Machine-learning estimates for possibly hypothetical materials (not first-principles results)

[ML-r²SCAN] tetragonal cesium copper fluoride (Cs2CuF8) (I4/mmm, no. 139): hole mass = 11 m_e
[ML-r2SCAN+rVV10] triclinic H10NNi6O9STl (P-1, no. 2): hole mass = 7 m_e
[ML-r2SCAN+rVV10] tetragonal strontium lead sulfide (Sr7PbS8) (P4/mmm, no. 123): hole mass = 0.5 m_e
[ML-r2SCAN+rVV10] orthorhombic rubidium cesium platinum selenide (RbCsPtSe2) (Imm2, no. 44): hole mass = 1.2 m_e
[ML-r2SCAN+U] rhombohedral O4TeZn (R-3m, no. 166): hole mass = 2.8 m_e
[ML-r2SCAN+rVV10] monoclinic potassium gold iodide (K3Au3I8) (C2/c, no. 15): hole mass = 0.8 m_e
[ML-r2SCAN+U] monoclinic yttrium molybdenum oxide (Y2MoO6) (P2/c, no. 13): hole mass = 5 m_e
[ML-r2SCAN+rVV10] triclinic AgK2O4P (P-1, no. 2): hole mass = 4 m_e